Machine-learning estimates for materials that may not exist.

As2 La1 Th1 (R-3m), (10-14)-oriented surface / ML-r²SCAN+rVV10 / electron work function 3.03 eV
Ba3 Ni1 O5 (I4/mcm), (001)-oriented surface / ML-DFT (r2SCAN) / electron work function 2.93 eV
Au8 Pd1 Pt2 (C2/m), (20-1)-oriented surface / ML-DFT (r2SCAN) / electron work function 5.27 eV
Al12 C4 Lu3 Pd15 Si1 (P1), (010)-oriented surface / ML-DFT (r2SCAN) / electron work function 4.41 eV
Ti4In2ON (P-3m1), (0001) surface / ML-DFT (r2SCAN) / electron work function 4.36 eV
Cu1 S1 Y3 (Pnma), (101)-oriented surface / ML-r²SCAN+rVV10 / electron work function 3.12 eV
Fe1 Ga2 (Fm-3m), (311)-oriented surface / ML-DFT (r2SCAN) / electron work function 4.38 eV
Nb2 Te5 (P-3m1), (11-20)-oriented surface / ML-r²SCAN+D4 / electron work function 4.86 eV